Cd5SeS4 (space group R3m, rhombohedral), Cl_{Se} defect by ML-HSE06 hybrid DFT (remark: further charges may be stable) → trap level E_t − E_v (+1/0) 1.69 eV
SnBeAg2Se4 (space group I-4, tetragonal), Pm_{Ag} defect by ML-r2SCAN+rVV10 with HSE06 band edges (remark: further charges may be stable; 4f levels left out) → trap level E_t − E_v (+1/0) 1.15 eV
MoWSe4 (space group Cmm2, orthorhombic), Ni_{W} defect by ML-r2SCAN+rVV10 with HSE06 band edges (remark: further charges may be stable) → trap level E_t − E_v (+1/0) 0.21 eV
CdMg2Te3 (space group Cc, monoclinic), Al_{Mg} defect by ML-r2SCAN+rVV10 with HSE06 band edges (remark: further charges may be stable) → trap level E_t − E_v (+1/0) 2.58 eV
Cu2Ga2Te3S (space group C2), Ni on Cu's site by ML-HSE06 hybrid DFT (remark: further charges may be stable) → trap level E_t − E_v (+1/0) 0.27 eV
germanium disulfide (GeS2) (space group P42/nmc, tetragonal), Sb_{Ge} defect by ML-HSE06 hybrid DFT (remark: further charges may be stable) → trap level E_t − E_v (+1/0) 1.21 eV
LiGePS (space group Pna21), S on P's site by ML-HSE06 hybrid DFT (remark: further charges may be stable) → trap level E_t − E_v (+1/0) 1.64 eV
AlY3O6 (space group Cmc21, orthorhombic), Y_{i} defect by ML-DD-RSH-CAM (remark: further charges may be stable) → trap level E_t − E_v (+1/0) 6.52 eV
MgCu2SiSe2S2 (space group Fmm2, orthorhombic), Al_{Mg} defect by ML-DD-RSH-CAM (remark: further charges may be stable) → trap level E_t − E_v (+1/0) 2.48 eV
strontium molybdate (SrMoO4) (space group I41/a, tetragonal), Re_{Mo} defect by ML-DD-RSH-CAM (remark: further charges may be stable) → trap level E_t − E_v (+1/0) 4.67 eV
HfGe2N4 (space group Pnma, orthorhombic), Ge_{i} defect by ML-HSE06 hybrid DFT (remark: further charges may be stable) → trap level E_t − E_v (+1/0) 2.67 eV
HoCdSbTe (space group R3m, rhombohedral), In_{Cd} defect by ML-HSE06 hybrid DFT (remark: further charges may be stable; 4f levels left out) → trap level E_t − E_v (+1/0) 0.95 eV
SrTeSe2 (space group Pm, monoclinic), H_{i} defect by ML-DD-RSH-CAM (remark: further charges may be stable) → trap level E_t − E_v (+1/0) 0.96 eV
CuSi2N3 (space group Cc, monoclinic), N_{Si} defect by ML-HSE06 hybrid DFT (remark: further charges may be stable) → trap level E_t − E_v (+1/0) 0.57 eV
ZnMg2Se2S (space group Cmc21, orthorhombic), Co_{Zn} defect by ML-DD-RSH-CAM (remark: further charges may be stable) → trap level E_t − E_v (+1/0) 0.69 eV
garnet Nd3Li3Te2O12, V_{O} defect by ML-r2SCAN with HSE06 band edges (remark: further charges may be stable; 4f levels left out) → trap level E_t − E_v (+1/0) 2.43 eV
Be2GeSiAs4 (space group I-4, tetragonal), V_{Ge} defect by ML-HSE06 hybrid DFT (remark: further charges may be stable) → trap level E_t − E_v (+1/0) 0.38 eV
Ca2OCl2 (space group P21/c, monoclinic), Se_{Cl} defect by ML-r2SCAN with HSE06 band edges (remark: further charges may be stable) → trap level E_t − E_v (+1/0) 1.72 eV
SrSn2S3 (space group P21/c), V on Sn's site by ML-r2SCAN+rVV10 with HSE06 band edges (remark: further charges may be stable) → trap level E_t − E_v (+1/0) 0.28 eV
Cd2SSe (space group I-42d, tetragonal), Se_{Cd} defect by ML-HSE06 hybrid DFT (remark: further charges may be stable) → trap level E_t − E_v (+1/0) 0.57 eV
barium triselenide (BaSe3) (space group P-421m, tetragonal), Br_{Se} defect by ML-HSE06 hybrid DFT (remark: further charges may be stable) → trap level E_t − E_v (+1/0) 0.80 eV
TmRbS2 (space group R-3m, rhombohedral), V_{S} defect by ML-r2SCAN+rVV10 with HSE06 band edges (remark: further charges may be stable; 4f levels left out) → trap level E_t − E_v (+1/0) 2.87 eV
Zn2HgSe3 (space group Cc, monoclinic), Ta_{Zn} defect by ML-r2SCAN+rVV10 with HSE06 band edges (remark: further charges may be stable) → trap level E_t − E_v (+1/0) 1.40 eV
Al2InP3 (space group Cc, monoclinic), Al_{i} defect by ML-r2SCAN with HSE06 band edges (remark: further charges may be stable) → trap level E_t − E_v (+1/0) 2.28 eV